Rough figures, taken from calculations and perturbed at random

h-BN (space group P63/mmc), carbon atom occupying a nitrogen site next to the nitrogen vacancy / approximate HSE06 (remark: C_N–v_N(0) has rearranged away from the named sites) / E(+1/0) − E_VBM 0.39 eV
hexagonal GaN, Fe-on-Ga substitution with an extra H atom between lattice sites as its nearest neighbour / approximate HSE06 / transition level above valence band (+1/0) 1.6 eV
monoclinic HfO2 (space group P21/c), one Sc atom in place of a host Hf atom next to one Ba atom in place of a host Hf atom / approximate HSE06 (remark: the host may rearrange around Ba_Hf–Sc_Hf(-1)) / transition level above valence band (-1/-3) 2.31 eV
wurtzite AlN (space group P63mc), S on N's site next to Si on Al's site / approximate HSE06 / +1/0 level, VBM-referenced 4.4 eV
zinc-blende GaAs (space group F-43m), Ga on As's site next to Ga on As's site / approximate HSE06 / transition level above valence band (0/-1) 0.51 eV
silicon, Zn on Si's site / approximate HSE06 / energy of the 0/-1 transition above the valence band top 0.31 eV
β-Ga2O3, C occupying one O site and F occupying one O site on neighbouring sites / approximate HSE06 (remark: C_O–F_O(+6) may not be converged; C_O–F_O(+5) may not be converged) / thermodynamic charge transition level (+6/+5) from the valence band 0.5 eV
bixbyite Y2O3, complex of an Al_Y substitution and interstitial O / approximate HSE06 / ε(+2/0) − E_V 0.76 eV
monoclinic ZrO2, F at an interstitial site and C on the O sublattice on neighbouring sites / approximate HSE06 (remark: C_O–F_i(-1) can rearrange into a lower defect; the host may rearrange around C_O–F_i(-1); C_O–F_i can rearrange into a lower defect) / transition level above valence band (-1/-3) 4.04 eV
Hf0.5Zr0.5O2 in hafnia's polar orthorhombic form, with Hf and Zr in alternate (001) planes, extra O atom between lattice sites and W occupying one Hf site on neighbouring sites / approximate HSE06 (remark: W_Hf–O_i(-5) may not be converged; some electrons of W_Hf–O_i(-5) may be the host's own; W_Hf–O_i(-6) may not be converged; some electrons of W_Hf–O_i(-6) may be the host's own) / E(-5/-6) − E_VBM 5.48 eV
crystalline InGaZnO4, with Ga and Zn ordered in rows, Li on Zn's site next to Zn on Ga's site / approximate HSE06 / ε(+1/0) referenced to the valence band edge 0.44 eV
α-quartz SiO2 (space group P3221), B_Si-Mg_Si pair / approximate HSE06 / transition level for 0/-1 relative to the VBM 2.93 eV
β-Si3N4, B on Si's site next to Si on N's site / approximate HSE06 (remark: B_Si–Si_N(0) can rearrange into a lower defect; B_Si–Si_N(-2) can rearrange into a lower defect; B_Si–Si_N can rearrange into a lower defect) / E(0/-2) − E_VBM 3.94 eV
corundum (Al2O3), C_Al-Cl_O pair / approximate HSE06 (remark: C_Al–Cl_O can rearrange into a lower defect) / +1/0 charge-state transition energy above the VBM 4.5 eV
3C-SiC, 1NN complex of one B atom in place of a host C atom with a single B atom replacing C / approximate HSE06 / transition level above valence band (+1/0) 0.64 eV
zinc-blende ZnSe, extra, interstitial H atom beside a Cl atom occupying a Se site / approximate HSE06 (remark: Cl_Se–H_i(+2) is lower with its parts further apart) / position of the +2/0 level above the VBM 0.67 eV
zinc-blende InP, substitutional silicon on the indium sublattice paired with tin at an indium site / approximate HSE06 (remark: at or just beyond a band edge in HSE06) / ε(+2/+1) above the valence band maximum 1.01 eV
2H-WSe2, vacant W site / approximate HSE06 / thermodynamic charge transition level (-1/-2) from the valence band 0.5 eV
hafnon, HfSiO4, B on Si's site next to Y on Hf's site / approximate HSE06 / 0/-1 ionization level above the VBM 1.82 eV
MgO (space group Fm-3m), B at a site normally held by Mg next to the H_i defect / approximate HSE06 (remark: at or just beyond a band edge in HSE06) / transition level above valence band (0/-2) 7.28 eV
zircon-type ZrSiO4, 1NN complex of the O vacancy with the F-on-O substitution / approximate HSE06 / (-1/-2) level measured from the valence band maximum 5.96 eV
quartz-type GeO2, substitutional hafnium on the germanium sublattice paired with a H_i interstitial / approximate HSE06 (remark: the host may rearrange around Hf_Ge–H_i(-1)) / +1/-1 charge-state transition energy above the VBM 4.88 eV
rutile SnO2 (space group P42/mnm), Ca at a Sn site / approximate HSE06 / transition level above valence band (0/-1) 0.41 eV